A fitted model's guesses for materials that may not exist (not calculations).

[ML-r²SCAN] Ru7Ge in Fm-3m: formation energy from the elements = 0.06 eV per atom
[ML-r2SCAN+U] SrNiTcO6 in P-31c: formation energy from the elements = -1.75 eV per atom
[ML-r²SCAN] Ti3CoB in Pm-3m: formation energy from the elements = -0.28 eV per atom
[ML-r²SCAN] Ba3Ta10Al3Sn6Pd7 in I4mm: formation energy from the elements = -0.44 eV per atom
[ML-HSE06] LaBiNi2O4 in P4/nmm: formation energy from the elements = -1.67 eV per atom
[ML-r2SCAN+rVV10] CoGeSe3 in C2/m: formation energy from the elements = -0.26 eV per atom
[ML-r2SCAN+rVV10] ordered Hg0.75Zn0.25S in P-43m: formation energy from the elements = -0.38 eV per atom
[ML-r2SCAN+rVV10] Ba3La3ScTe8 in R-3m: formation energy from the elements = -1.86 eV per atom
[ML-r²SCAN] RbNa2Pu3MgTl4O14 in P-1: formation energy from the elements = -2.15 eV per atom
[ML-r²SCAN] Li2Mo2S7 in Cmce: formation energy from the elements = -0.88 eV per atom
[ML-r²SCAN] Ti4CoBi2 in I4/mcm: formation energy from the elements = -0.32 eV per atom
[ML-r2SCAN+rVV10] FrLiMnSe2 in I-4m2: formation energy from the elements = -1.32 eV per atom
[ML-r²SCAN] LaYSc2Se4 in P2/m: formation energy from the elements = -1.95 eV per atom
[ML-r²SCAN] EuFeSn in Pnma: formation energy from the elements = -0.31 eV per atom
[ML-r2SCAN+rVV10] Sr2GaSbP in P21/m: formation energy from the elements = -0.96 eV per atom
[ML-r²SCAN] Sr3Er2AlTl2Ru13O42 in Pna21: formation energy from the elements = -1.64 eV per atom
[ML-r2SCAN+rVV10] KTl2BS3 in P21/m: formation energy from the elements = -0.75 eV per atom
[ML-r2SCAN+rVV10] K3Ga2Se11S in P1: formation energy from the elements = -0.65 eV per atom
[ML-r2SCAN+rVV10] YSnOS2 in P4/mmm: formation energy from the elements = -1.81 eV per atom
[ML-r²SCAN] MgAuFe5 in P4/mmm: formation energy from the elements = 0.13 eV per atom
[ML-r²SCAN] RbAgTiTeS2 in P21/m: formation energy from the elements = -1.12 eV per atom
[ML-r²SCAN] ScNi4Ga2 in I4/mcm: formation energy from the elements = -0.43 eV per atom
[ML-r2SCAN+rVV10] ordered Ba0.25Ca0.75Sb2Rh2 in I-4m2: formation energy from the elements = -0.77 eV per atom
[ML-r²SCAN] ThC in I-42d: formation energy from the elements = -0.25 eV per atom